In place of calculations or measurements, all entries below give a machine-learned model's estimate of what the named method would yield. Some random noise has been added.

For a Co–Cu defect pair (Co_i–Cu_i) in zinc-blende SiGe (F-43m, compositionally ordered alloy), the ML-predicted HSE06 binding energy (positive if they attract) (between neutral defects) is about 0.6 eV.
Next is the selenium-carbon pair (Se$_{Si}$–C$_{Ge}$) in zincblende SiGe (ordered alloy structure), where ML-predicted HSE06 puts the binding energy of the complex (positive = bound) for neutral defects at 1.0 eV.
If you need the interstitial binding energy (relative to the existing neutral cluster and a distant neutral interstitial, positive if bound) for the sodium interstitial bound to the Sn4V cluster in diamond-cubic Ge (Fd-3m), ML-predicted HSE06 gives 0.9 eV.
For a system consisting of a cluster of one Te substituted next to a vacancy in elemental silicon-I after capturing the silver interstitial (remark: all defects neutral), the ML-predicted HSE06 interstitial-to-cluster binding energy is 4.1 eV.
ML-predicted HSE06 predicts the trapping energy (energy released when the neutral cluster binds one more neutral interstitial) for the dopant-decorated vacancy Sb4V in diamond-cubic Ge (Fd-3m) with interstitial silver attached to be 2.42 eV.
As for interstitial Au next to interstitial Cr in zinc-blende SiGe (F-43m, an ordered alloy), the pair binding energy for neutral pair from neutral constituents (positive if bound) with ML-predicted HSE06 comes out at about 1.2 eV.
At the ML-predicted HSE06 level, the association energy for neutral defects (energy released on pairing) for F on Ge's site next to interstitial B in zinc-blende SiGe (F-43m, an ordered alloy) is about 4.2 eV.
If you need the binding energy (neutral defects, positive means attraction) for an Al interstitial next to a Ta interstitial in α-Ge, ML-predicted HSE06 gives 1.2 eV.
Entry for a defect pair of interstitial Mn and interstitial Ta in diamond-cubic germanium (Fd-3m, No. 227): ML-predicted HSE06 association energy for neutral defects (isolated defects minus complex) = 1.6 eV.
The ML-predicted HSE06 functional places the binding energy (positive if they attract) (between neutral defects) for the complex formed by beryllium on the silicon site and a boron interstitial defect in zinc-blende Si0.5Ge0.5 (F-43m, an ordered alloy) at 2.0 eV.
Estimated pairing energy (energy cost of separating the pair) for neutral pair from neutral constituents for the Be$_{Si}$-Pt$_{i}$ complex in silicon (Si) (ML-predicted HSE06): about 2.3 eV.
The value we adopt for the ML-predicted HSE06 binding energy Eb for neutral defects (energy released on pairing) of Au on Ge's site next to interstitial N in diamond-cubic Ge (Fd-3m) is 1.5 eV.
Note on a single P2AsV defect in diamond cubic silicon (remark: all defects neutral): cumulative binding energy with ML-predicted HSE06 is about 4.88 eV.
